Approximate values from a learned model for known or invented materials:

We ran an ML model of the study of adsorption in HSE06+D4 (starting from r2SCAN's structures) on the (112) surface of InIr2 [I41/amd] and found that its adsorption energy of S by HSE06+D4 is -2.25 eV. When Cr₃Si deposited on O-terminated diamond(111) is calculated with ML-r2SCAN with HSE06 band edges (remark: this method failed a lab check), the electron barrier is 2.87 eV. When I-4 BPO4(100) on Pnma GeSe(100), fit 2 is calculated with ML-r2SCAN+rVV10 with HSE06 band edges, the valence offset (film less substrate) is -6.79 eV. When Al₃Sc(111)/X2 oxyorthosilicate-structured Y₂SiO₅(1̄11) is calculated with ML-r2SCAN+rVV10 (remark: this method failed a lab check), the work of separation is 1.12 J/m².